Cu3Au(111) on Ca-ended CaSnO3(010) (orthorhombic perovskite structure) | ML-r2SCAN+rVV10 (remark: this method failed a lab check) | work of separation: 0.93 J/m²
orthorhombic Al5Ir6Mg (Immm) | ML-r²SCAN | formation energy: -0.99 eV per atom
CoPt3Si2 (Pmmm), (110) surface | ML-r²SCAN | surface energy: 1.65 J/m²
tetragonal AcCsP2S7 (I4/mcm) | ML-HSE | estimated band gap: 3.41 eV
Sb(01-12)/single-layer SnS2 contact | ML-r2SCAN+rVV10 | unrelaxed work of separation: 0.34 J/m²
tetragonal CuNi9Ta2 (P4/mmm), (100)-oriented surface | ML-r²SCAN | work function: 4.62 eV
magnesium in molybdenum at 850 K | ML-r²SCAN | free energy of segregation to grain boundaries: -0.49 eV
monoclinic Ti2Ga2O7 (C2/m), aluminum incorporated on the titanium sublattice (AlTi) | ML-r2SCAN with HSE06 band edges (remark: further charges may be stable) | transition level above valence band (+1/0): 0.97 eV
orthorhombic Re2TlLiO8 (Pmn21) | ML-r²SCAN | shear modulus: 9.0 GPa
amorphous S78Y22 oxynitride with 37% N | ML-HSE (remark: a learned potential made the glass) | estimated gap with tail states: 4.10 eV
Y7Si30Sb53Te10 glass (at.%) | ML-r2SCAN+rVV10 (remark: a learned potential made the glass) | Young's modulus: 41.6 GPa
orthorhombic CaMnSe3O9 (P212121), (001)-oriented surface, from the bulk band edges | ML-r2SCAN+U | ionization energy: 6.60 eV
amorphous Y69Al13Zr11W7 oxide | ML-r²SCAN (remark: a learned potential made the glass) | static dielectric constant: 18.3
Si0.73Ca0.27O0.995N0.49 glass | ML-r2SCAN+rVV10 (remark: a learned potential made the glass) | density: 2.77 g/cm³
Sc4Cu (Pm-3m) | ML-r²SCAN | formation energy: 0.00 eV per atom
orthorhombic Ir2Zr (Pmm2), neutral iridium monovacancy (VIr), at the Ir-rich extreme | ML-r²SCAN | formation energy: 1.76 eV
tetragonal Au2MnMg (P4/mmm) | ML-r²SCAN | plasma frequency: 6.77 eV
monoclinic Ta2Hg2O7 (C2/c) | ML-r²SCAN | estimated band gap: 2.23 eV
monoclinic Zn3TeSe2 (Cc), (010)-oriented surface, from the bulk band edges | ML-r2SCAN+rVV10 | ionization energy: 5.68 eV
cubic Y2Sr3Si3O12 (Ia-3d), at 300 kelvin | ML-r²SCAN | isotopically pure lattice thermal conductivity: 4.0 W/(m K)
orthorhombic MgRa2O3 (Immm), radium monovacancy (VRa), at the chemical potential limit most favorable to the defect | ML-r2SCAN with HSE06 band edges (remark: further charges may be stable) | formation energy with Fermi level in mid gap: 0.67 eV
β-(AlxGa1−x)2O3 (x = 0.25)/β-Al0.25In0.25Ga1.5O3 on β-Al0.5In0.25Ga1.25O3(−201) | an ML model of a dielectric-dependent hybrid + SOC (remark: this method failed a lab check) | hole barrier from the first layer into the second: -0.10 eV
Ni2Ge on BP(110) | ML-r²SCAN | interface energy: 1.59 J/m²
cubic Ti4BiS8 (F-43m) | ML-HSE | estimated band gap: 0.46 eV
AgScHfTe4 (Imma) | ML-r2SCAN and PBEsol+U | static dielectric constant: 26.4
triclinic Ag8Tl4YNd3S12 (P-1), thallium interstitial migration, ion charge: 1, path: the easiest | ML-r2SCAN on a learned potential's paths | migration barrier: 0.38 eV
monoclinic In7LuLa24O48 (Cm) | ML-HSE | estimated band gap: 4.22 eV
tetragonal PdRuTi2Sb2 (I-42d) | ML-HSE | estimated band gap: 1.17 eV
a-Al2O3 covered by AlSb | ML-r²SCAN (remark: a learned potential made the glass) | unrelaxed work of separation: 1.50 J/m²
monoclinic Al2BiBO6 (C2/c) | ML-r²SCAN | estimated band gap: 3.80 eV
YGa7Se20 (Cm), temperature: 300 | ML-r²SCAN | mean lattice thermal conductivity with one isotope of each element at 300 K by the Boltzmann equation in r2SCAN: 1.28 W/(m K)
LaMg(100) [Pm-3m]/CuInTe2(001) [I-42d] junction | ML-r2SCAN+rVV10 (remark: this method failed a lab check) | work of separation: 2.65 J/m²